Predictions of a model fitted to DFT for possibly hypothetical materials.

With ML-r2SCAN+rVV10 with HSE06 band edges, we obtain for a NdTe(100)/Cu$_2$ZnGeSe$_4$(001) Schottky contact (remark: this method failed a lab check; 4f levels left out) an n-type SBH of 0.17 eV.
With ML-r2SCAN+rVV10 with HSE06 band edges, we obtain for Im-3m W(110) on Cmcm Ta3N5(001) (remark: this method failed a lab check) an n-type SBH of 0.10 eV.
Calculations on P4/mmm MnPt(001) on P-43m Cu3TaS4(110) with ML-r2SCAN+rVV10 with HSE06 band edges (remark: this method failed a lab check) yield an n-type SBH of 1.23 eV.
With ML-r2SCAN+rVV10 with HSE06 band edges, we obtain for an YZn(100)/rhombohedral Al$_2$O$_3$(0001) Schottky contact (remark: this method failed a lab check) an n-type SBH of 2.89 eV.
With ML-r2SCAN+rVV10 with HSE06 band edges, we obtain for a Re(0001)/ZnSiO$_3$(010) Schottky contact (remark: this method failed a lab check) an n-type SBH of 1.71 eV.
Calculations on an Al(100)/TiPtSn(100) Schottky contact, lattice match 2 with ML-r2SCAN+rVV10 with HSE06 band edges (remark: this method failed a lab check) yield an n-type SBH of 0.63 eV.
Calculations on a CuAl(001)/SnSe(100) (Pnma) Schottky contact with ML-r2SCAN+rVV10 with HSE06 band edges (remark: this method failed a lab check) yield an n-type SBH of 0.25 eV.
Calculations on a NiSi$_2$(111)/InP(111)A Schottky contact, lattice match 4 with ML-r2SCAN+rVV10 with HSE06 band edges (remark: this method failed a lab check) yield an n-type SBH of 0.55 eV.
With ML-r2SCAN+rVV10 with HSE06 band edges, we obtain for Fm-3m Cu(110) on P-6m2 InSe(0001) (remark: this method failed a lab check) an n-type SBH of -0.11 eV.
Calculations on P42/mnm MoO2(100) on P-4m2 Ga2AsP(100) [zincblende (110)] with ML-r2SCAN+rVV10 with HSE06 band edges (remark: this method failed a lab check) yield an n-type SBH of 1.35 eV.
Calculations on Pm-3m NiAl(110) on C2/c ZnSiO3(100) with ML-r2SCAN+rVV10 with HSE06 band edges (remark: this method failed a lab check) yield an n-type SBH of 1.78 eV.
With ML-r2SCAN+rVV10 with HSE06 band edges, we obtain for a CuAl(001)/AgInSe$_2$(103) Schottky contact (remark: this method failed a lab check) an n-type SBH of -0.07 eV.
Calculations on a Fe(110)/SnSe(100) (Pnma) Schottky contact, lattice match 2 with ML-r2SCAN+rVV10 with HSE06 band edges (remark: this method failed a lab check) yield an n-type SBH of 0.17 eV.
With ML-r2SCAN+rVV10 with HSE06 band edges, we obtain for an IrO$_2$(110)/ThSe$_2$(100) Schottky contact (remark: this method failed a lab check) an n-type SBH of 0.60 eV.
With ML-r2SCAN+rVV10 with HSE06 band edges, we obtain for a TbAs(100)/NdOBr(001) Schottky contact (remark: this method failed a lab check; 4f levels left out) an n-type SBH of 1.53 eV.
With ML-r2SCAN+rVV10 with HSE06 band edges, we obtain for a PdGa(110)/CaF$_2$(110) Schottky contact (remark: this method failed a lab check) an n-type SBH of 3.72 eV.
Calculations on I-4 Ni3P(101) on Pca21 Bi2MoO6(110) with ML-r2SCAN+rVV10 with HSE06 band edges (remark: this method failed a lab check) yield an n-type SBH of 0.40 eV.
Calculations on Pm-3m ThTe(100) on R-3c LaAlO3(11-20) with ML-r2SCAN+rVV10 with HSE06 band edges (remark: this method failed a lab check) yield an n-type SBH of 0.70 eV.
With ML-r2SCAN+rVV10 with HSE06 band edges, we obtain for a MgPd(110)/Ba$_2$SnO$_4$(001) Schottky contact (remark: this method failed a lab check) an n-type SBH of 1.01 eV.
With ML-r2SCAN+rVV10 with HSE06 band edges, we obtain for a TaAs$_2$(20$\bar{1}$)/Pd$_3$P$_2$S$_8$(0001) Schottky contact (remark: this method failed a lab check) an n-type SBH of 0.67 eV.
With ML-r2SCAN+rVV10 with HSE06 band edges, we obtain for Pm-3m YZn(111) on Cmcm InPO4(011) (remark: this method failed a lab check) an n-type SBH of 0.73 eV.
With ML-r2SCAN+rVV10 with HSE06 band edges, we obtain for a MoSi$_2$(001)/ZnGa$_2$O$_4$(100) Schottky contact (remark: this method failed a lab check) an n-type SBH of 0.61 eV.
With ML-r2SCAN+rVV10 with HSE06 band edges, we obtain for a Pt(100)/MgS(100) Schottky contact (remark: this method failed a lab check) an n-type SBH of 1.33 eV.
With ML-r2SCAN+rVV10 with HSE06 band edges, we obtain for a Ta$_2$C(0001)/KCl(100) Schottky contact, lattice match 2 (remark: this method failed a lab check) an n-type SBH of 1.41 eV.